Estimates, from a fitted model

For each compound: ML-estimated Debye temperature [kelvin]; ML-estimated bulk modulus [GPa]; ML-estimated formation enthalpy [eV/atom]; ML-estimated thermal conductivity κ [W/(cm K)]
LuMn4O = 340 125 -0.86 0.048
Ce₂GaC = 250 69 -0.56 0.042
Fe₃.₀₁Tb₀.₉₉Bi₃ = 190 63 -0.17 0.049
ordered AlSb₀.₁₂₅As₀.₈₇₅ = 370 72 -0.55 0.23
YGeFe = 340 98 -0.61 0.042
tetragonal YNiPO (No. 129) = 370 126 -2.13 0.078
Na₂SrCoP₂O₈ = 460 69 -2.59 0.020
Na₂SbMg = 250 25.1 -0.47 0.019
KCoP = 270 32.6 -0.52 0.15
YbNiIn₃.₂Al₀.₈ = 230 74 -0.43 0.32
Ge1.01Ni0.0148Co0.4802Pt0.495 = 320 167 -0.35 0.12
LaGaPd = 200 79 -0.85 0.09
Fe0.9Ni0.1 = 420 146 -0.01 0.54
Er₀.₂₅Y₀.₇₅GaPd = 250 99 -0.92 0.14
BaCu2P2 = 310 65 -0.66 0.15
tetragonal Fe₀.₆₉Re₀.₃₁O₂ (No. 136) = 520 211 -1.65 0.073